The following values are all machine-learning estimates of the named functional's results, rather than calculations or measurements. Some random noise has been added.

Within the surrogate HSE06 hybrid DFT approximation, the trap binding energy (last interstitial only, all species neutral, positive if trapped) for an extra sodium atom between lattice sites attached to the dopant-decorated vacancy SV in α-Ge takes the value 1.89 eV.
The surrogate HSE06 hybrid DFT prediction for the binding energy (positive if they attract) (between neutral defects) of Co on Ge's site next to interstitial Pd in diamond-cubic Ge (Fd-3m) is about 1.4 eV.
For a cluster of one Zn substituted next to a vacancy in diamond cubic Si (Fd-3m) with one nitrogen atom in an interstitial position attached, surrogate HSE06 hybrid DFT gives the neutral-interstitial binding energy as 4.2 eV.
For reference, the surrogate HSE06 hybrid DFT binding energy (energy released on pairing) for neutral defects for a vacancy–Co defect pair (V_Ge–Co_i) in zinc blende GeSi (ordered alloy phase) is 3.66 eV.
Going by surrogate HSE06 hybrid DFT, the capture energy (drop in energy on adding one neutral interstitial to the neutral cluster) for the defect in Si-I made by adding the Au_i defect to a single Al2V defect should be 5.2 eV.
According to surrogate HSE06 hybrid DFT, the Eb for neutral defects (positive = bound) for substitutional In next to an Ag interstitial defect in silicon equals about 1.5 eV.
For the complex binding energy for neutral defects (energy cost of separating the pair) of Hf on Si's site next to Ti on Si's site in diamond cubic Si (Fd-3m), surrogate HSE06 hybrid DFT yields 2.09 eV.
When a cluster of two Zn and one In substituted next to a vacancy in diamond cubic Si (Fd-3m) is treated with surrogate HSE06 hybrid DFT, the total association energy (energy released when the vacancy and all dopants come together, all species neutral) is about 5.2 eV.
Applied to a defect pair of substitutional Ca and substitutional Na in α-germanium, surrogate HSE06 hybrid DFT gives the binding energy (positive if they attract) (between neutral defects) as about 2.66 eV.
According to surrogate HSE06 hybrid DFT, the interstitial trapping energy (energy before capture minus energy after, neutral charge states throughout) for the Cr_i defect bound to a monovacancy with two Si substituted in its first shell in diamond-cubic Ge equals about 3.9 eV.
Checked the surrogate HSE06 hybrid DFT attachment energy (one extra neutral interstitial joining a neutral cluster, positive if bound) for the defect in diamond-cubic Ge (Fd-3m) made by adding the Pd_i defect to a vacancy whose nearest neighbours include two As and got 2.7 eV.
In this work, the binding energy (positive if they attract) (between neutral defects) for the Ni(i)–F(i) pair in α-germanium at the surrogate HSE06 hybrid DFT level is 0.8 eV.
For the nickel-aluminum pair (Ni$_{Ge}$–Al$_{i}$) in Ge, we find the surrogate HSE06 hybrid DFT binding energy (positive if they attract) (between neutral defects) to be about 2.7 eV.
Based on surrogate HSE06 hybrid DFT, the binding energy (neutral defects, positive if bound) for interstitial Li next to interstitial Ta in diamond-cubic Ge (Fd-3m) is estimated at 0.70 eV.
For the incremental binding energy (separate cluster and interstitial minus the combined complex, all neutral) of the complex formed when an extra zirconium atom between lattice sites joins a cluster of two B substituted next to a vacancy in elemental silicon-I, surrogate HSE06 hybrid DFT yields 4.4 eV.
